B2O3-SiO2-P2O5 glass (37.4 mol% SiO2 and 4.9 mol% P2O5, balance B2O3) was studied in ML-r2SCAN+rVV10 (remark: a learned potential made the glass), where its density (d) equals 2.05 g cm⁻³.
HgGa2Te4 (I-4, #82) was studied in ML-r2SCAN+rVV10, where its electron effective mass m* equals 0.170 m_0.
amorphous SiO2/HfO2 with an oxide layer of 75% Ge and 25% Ga was studied in ML-r²SCAN (remark: a learned potential made the glass; this method failed a lab check; the HfO2 is largely crystalline), where its threshold-voltage change (ΔV_TH) equals -0.006 V.
Within ML-r2SCAN+rVV10, a tetragonal Zr9S2(101)/monoclinic Y2Si2O7(110) stack (remark: this method failed a lab check) is found to have a work of separation (WoS) of 1.58 J/m2.